Estimates, from a fitted model

# ML-estimated low-frequency dielectric constant; ML-estimated band gap [eV]
K3Ga2FeCoS7: 9 1.80
Tm2FeS4: 12 1.59
AgPbClO: 17 2.19
Ag6Cr10O33: 9 1.61
Nd6SiTe3O8: 18 2.11
orthorhombic LiMg0.9Cu0.1PO4 (Pnma): 7.0 4.24
ErTiNbO6: 26 3.64
tetragonal BaTi2PbO6 (P4mm): 400 3.37